| compound | space group | method | remark | result |
|---|---|---|---|---|
| amorphous Ga41Si33La26 oxide | - | ML-r²SCAN+rVV10 | a learned potential made the glass | Young's modulus of elasticity 80 GPa |
| Te9H5IO2 | P1, No. 1 | ML-r²SCAN+rVV10 | - | hole effective mass 1.0 m₀ |
| CuPd(110) on B-ended HfB2(0001) (aluminium diboride structure) | - | ML-r²SCAN+rVV10 | this method failed a lab check | ideal work of separation (W_sep) 4.3 J m-2 |
| CuPd(110)/InTaO4(−111) (wolframite type) | - | ML-r²SCAN+rVV10 with HSE06 band edges | - | Schottky barrier Φn 2.3 eV |